Formula; Symmetry; System; Functional; Remark; Result
Al2O3 with a largely disordered CaZr overlayer; -; -; ML-r2SCAN; "a learned potential made the glass; this method failed a lab check"; effective work function 3.23 eV
non-crystalline Si–Mg–O (26.7 at.% Si, 9.9 at.% Mg and 63.4 at.% O); -; -; ML-r2SCAN; a learned potential made the glass; formation energy -2.91 eV/atom
In0.3125Al0.6875As0.1875P0.8125/GaSb0.1875As0.8125 heterojunction, pseudomorphic on GaP(001); -; -; ML-HSE06 with spin–orbit coupling; this method failed a lab check; hole barrier from the first layer into the second -1.12 eV
ordered AlSb0.125As0.875; F-43m; substitutional Be on the Al site (Be_Al); an ML model of the study of a defect (r2SCAN+rVV10, against HSE06's band edges); further charges may be stable; defect's formation energy in mid-gap, under the growth that favours it 0.46 eV
NiSc2O(SeO3)3; Pmna; neutral O vacancy, O-rich; ML-r2SCAN; -; formation energy 2.68 eV
Rb6TaAu3O6; I-42d; interstitial H; ML-r2SCAN with HSE06 band edges; further charges may be stable; transition level above valence band (0/-1) 1.83 eV
Si/Ge0.9375Si0.0625 heterojunction, pseudomorphic on InP(001); -; -; ML-HSE06 with spin–orbit coupling; this method failed a lab check; hole barrier from the first layer into the second -0.49 eV
Ta9Mn8Nb27S24; Cmmm; -; ML-r2SCAN; -; plasma frequency 1.97 eV
YPd2Bi; P4222; -; ML-r2SCAN; -; estimated band gap 0.00 eV
LiSr3RhO6; R-3c; -; ML-r2SCAN; -; hole mass 4.4 m_e
GeO(SO3); Ima2; -; ML-r2SCAN; -; mean electron effective mass 1.03 electron masses
IrAs2; Pnnm; -; ML-r2SCAN; -; bulk modulus 168 GPa
BeCd2O3; R-3m; migration of the Cd vacancy, ion charge: 2, path: the easiest; ML-HSE06 on a learned potential's paths; -; migration barrier 0.71 eV
Sc2WO6; P42/mnm; Sc–W antisite pair, charge: 0; ML-r2SCAN; -; energy to exchange two nearby atoms 1.14 eV
Mg2ZnGe3Pt15; P-62m; -; ML-r2SCAN; -; bulk modulus 211 GPa
hexagonal BN(0001)/In2Si2O7(010) heterostructure; -; -; ML-r2SCAN+rVV10 with HSE06 band edges; -; valence offset (film less substrate) 0.68 eV